1. Pm-3m TiRu(100) on P-1 HfZrO4(101) [baddeleyite (-101)]: ML-r²SCAN+rVV10 with HSE06 band edges (remark: this method failed a lab check) electron Schottky barrier 1.06 eV
2. tetragonal VNi3(112) on cubic KF(100): ML-r²SCAN+rVV10 with HSE06 band edges (remark: this method failed a lab check) electron Schottky barrier 1.99 eV
3. Fd-3m LuRh2(110) on R-3c InF3(10-14), fit 4: ML-r²SCAN+rVV10 with HSE06 band edges (remark: this method failed a lab check) electron Schottky barrier 0.30 eV
4. Pm-3m LaMg(100) on Fm-3m Mg2Ge(111): ML-r²SCAN+rVV10 with HSE06 band edges (remark: this method failed a lab check) electron Schottky barrier -0.07 eV
5. tetragonal NbPd3(101) on tetragonal Cu2CdGeTe4(001): ML-r²SCAN+rVV10 with HSE06 band edges (remark: this method failed a lab check) electron Schottky barrier 0.31 eV
6. cubic YAg(100) on tetragonal BaSrTi2O6(110) [perovskite (100)]: ML-r²SCAN+rVV10 with HSE06 band edges (remark: this method failed a lab check) electron Schottky barrier 0.03 eV
7. cubic YZn(111) on tetragonal Ga2AsP(100) [zincblende (110)]: ML-r²SCAN+rVV10 with HSE06 band edges (remark: this method failed a lab check) electron Schottky barrier 0.97 eV
8. hexagonal WB2(0001) on trigonal CaMg2N2(0001), fit 2: ML-r²SCAN+rVV10 with HSE06 band edges (remark: this method failed a lab check) electron Schottky barrier 2.40 eV